Estimated by a model fitted to DFT

Within ML-HSE06 hybrid DFT, a P–S defect pair (P_{Si}–S_{Si}) in 4H-CSi (remark: shallow levels aren't counted) is found to have a transition level below conduction band (+2/+1) of 1.55 eV.
Within ML-estimated HSE06 hybrid DFT, an As–C defect pair (As_{Ga}–C_{Ga}) in wurtzite GaN is found to have a binding energy (positive if they attract) (Fermi level at the valence band's top) of -0.28 eV.
A F–Na defect pair (F_{N}–Na_{B}) in h-BN was studied in ML-predicted HSE06 hybrid DFT, where its binding energy (positive if they attract) (F_N(+1) + Na_B(-1) → F_N–Na_B(0)) equals 5.69 eV.
A P–N defect pair (P_{Si}–N_{i}) in quartz (O2Si) (No. 154) was studied in ML-predicted HSE06 hybrid DFT, where its binding energy (positive if they attract) (P_Si(+1) + N_i(+1) → P_Si–N_i(+2)) equals -1.38 eV.
Zr on Si's site next to interstitial Fe in β-Si3N4 (P63/m) was studied in ML-HSE06 hybrid DFT, where its binding energy (positive if they attract) (between neutral defects) equals 0.66 eV.
A Te–Cr defect pair (Te_{Ge}–Cr_{i}) in diamond-cubic Ge was studied in ML-HSE06 hybrid DFT (remark: shallow levels aren't counted), where its transition level above valence band (+2/+1) equals 0.61 eV.
An Al–Na defect pair (Al_{Zr}–Na_{Zr}) in monoclinic ordered Hf0.5Zr0.5O2 (No. 7) (compositionally ordered alloy) was studied in estimated HSE06 hybrid DFT, where its binding energy (positive if they attract) (Fermi level at the host's own trapped hole's level) equals 0.88 eV.
A Re–N defect pair (Re_{Hf}–N_{i}) in monoclinic HfO2 (No. 14) was studied in ML-predicted HSE06 hybrid DFT, where its binding energy (positive if they attract) (Re_Hf(-1) + N_i(-3) → Re_Hf–N_i(-4)) equals -0.04 eV.
Diffusion of Zr-site Al via Zr vacancies in monoclinic O2Zr (No. 14) (charge state -5) was studied in ML-predicted r2SCAN meta-GGA, where its migration barrier equals 2.57 eV.
A Mg–Na defect pair (Mg_{Al}–Na_{Al}) in alpha-Al2O3 (No. 167) was studied in ML-estimated HSE06 hybrid DFT, where its binding energy (positive if they attract) (Mg_Al(-1) + Na_Al(-2) → Mg_Al–Na_Al(-3)) equals -0.96 eV.
Ba migration by the interstitial mechanism in GeO2 (P42/mnm) (rutile, charge +2) was studied in ML-estimated r2SCAN meta-GGA, where its migration barrier equals 1.12 eV.
Within surrogate r2SCAN meta-GGA, diffusion of Te-site S via Te vacancies in zincblende TeZn (No. 216) (charge state -2) is found to have a migration barrier of 2.21 eV.